Q: What does ML-r²SCAN give for Ta4Ti2TcRuRhW3 in F-43m?
A: The reflectivity at the bottom of the spectral dip is 55.5 %.

Q: What does ML-r²SCAN give for Fe6Zn2Ru in Fm-3m?
A: The reflectivity at the bottom of the spectral dip is 52.0 %.

Q: What does ML-r²SCAN give for ScRhAlIn in F-43m?
A: The reflectivity at the bottom of the spectral dip is 39.5 %.

Task: estimate the ML-r²SCAN result for La2Pt4Al3Ge in P-4m2.
Answer: reflectivity at the bottom of the spectral dip 40.1 %